Machine-learning estimates, not calculations

{"compound": "BN", "space_group": "P63/mmc", "system": "Se migration by the vacancy mechanism, hexagonal, on N's site, paired with a vacancy of N, charge +2", "method": "surrogate r²SCAN", "migration barrier [eV]": 5.36}
{"compound": "TiO₂", "space_group": "No. 136", "system": "vacancy-assisted diffusion of substitutional F on O sites, rutile, +3 charge state", "method": "ML-estimated r²SCAN", "migration barrier [eV]": 0.94}
{"compound": "HfO2", "space_group": "P21/c", "system": "B migration by the interstitial mechanism, monoclinic, charge +1", "method": "ML-predicted r²SCAN", "migration barrier [eV]": 1.24}
{"compound": "Ge", "space_group": "No. 227", "system": "Kᵢ migration, diamond-cubic, +1 charge state", "method": "ML-estimated r²SCAN", "migration barrier [eV]": 1.35}
{"compound": "GaP", "space_group": "No. 216", "system": "Sᵢ migration, zinc-blende, neutral", "method": "estimated r²SCAN", "migration barrier [eV]": 1.08}
{"compound": "SiC", "space_group": "P63mc", "system": "Hf migration by the interstitial mechanism, 4H, charge +2", "method": "surrogate r²SCAN", "migration barrier [eV]": 2.38}
{"compound": "TiN", "space_group": "No. 225", "system": "vacancy-assisted diffusion of substitutional Cd on N sites, rock-salt", "method": "ML-predicted r²SCAN", "migration barrier [eV]": 3.42}
{"compound": "YF₃", "space_group": "No. 62", "system": "Brᵢ migration, orthorhombic, +3 charge state", "method": "ML-r²SCAN", "migration barrier [eV]": 1.54}
{"compound": "SnO₂", "space_group": "No. 136", "system": "vacancy-assisted diffusion of substitutional Lu on Sn sites, rutile, -5 charge state", "method": "ML-r²SCAN", "migration barrier [eV]": 3.1}
{"compound": "CdTe", "space_group": "No. 216", "system": "Fᵢ migration, zinc-blende, -1 charge state", "method": "surrogate r²SCAN", "migration barrier [eV]": 0.96}
{"compound": "LaAlO3", "space_group": "R-3c", "system": "Mo migration by the interstitial mechanism, rhombohedral, charge +2", "method": "ML-HSE", "migration barrier [eV]": 1.71}
{"compound": "NiSi", "space_group": "No. 62", "system": "vacancy-assisted diffusion of substitutional Ag on Si sites, orthorhombic", "method": "surrogate r²SCAN", "migration barrier [eV]": 1.83}
{"compound": "ordered In₀.₅Ga₀.₅As", "space_group": "No. 115", "system": "Coᵢ migration, ordered zinc-blende, +3 charge state", "method": "estimated r²SCAN", "migration barrier [eV]": 0.82}
{"compound": "Cu₂O", "space_group": "No. 224", "system": "Zrᵢ migration, cuprite, +4 charge state", "method": "ML-predicted r²SCAN", "migration barrier [eV]": 1.14}
{"compound": "ZrO₂", "space_group": "No. 137", "system": "Inᵢ migration, tetragonal, +3 charge state", "method": "estimated r²SCAN", "migration barrier [eV]": 2.18}
{"compound": "Y3Al5O12", "space_group": "Ia-3d", "system": "W migration by the interstitial mechanism, garnet, charge 0", "method": "ML-estimated r²SCAN", "migration barrier [eV]": 1.28}
{"compound": "ZnTe", "space_group": "No. 216", "system": "Siᵢ migration, zinc-blende, neutral", "method": "surrogate r²SCAN", "migration barrier [eV]": 0.52}
{"compound": "Si", "space_group": "No. 227", "system": "vacancy-assisted diffusion of substitutional F on Si sites, diamond-cubic, -1 charge state", "method": "surrogate r²SCAN", "migration barrier [eV]": 1.85}
{"compound": "In₂O₃", "space_group": "No. 206", "system": "vacancy-assisted diffusion of substitutional Mn on In sites, bixbyite, -2 charge state", "method": "surrogate r²SCAN", "migration barrier [eV]": 2.24}
{"compound": "ZnSe", "space_group": "No. 216", "system": "Wᵢ migration, zinc-blende, +4 charge state", "method": "surrogate HSE", "migration barrier [eV]": 1.61}
{"compound": "YOF", "space_group": "No. 166", "system": "vacancy-assisted diffusion of substitutional Zr on Y sites, rhombohedral, -2 charge state", "method": "surrogate r²SCAN", "migration barrier [eV]": 3.28}
{"compound": "Al₂O₃", "space_group": "No. 12", "system": "Teᵢ migration, θ-phase, -2 charge state", "method": "ML-r²SCAN", "migration barrier [eV]": 1.19}
{"compound": "SnO", "space_group": "No. 129", "system": "Siᵢ migration, tetragonal, neutral", "method": "ML-HSE", "migration barrier [eV]": 0.91}
{"compound": "TiSi₂", "space_group": "No. 70", "system": "vacancy-assisted diffusion of substitutional Ag on Si sites, C54", "method": "ML-predicted r²SCAN", "migration barrier [eV]": 1.32}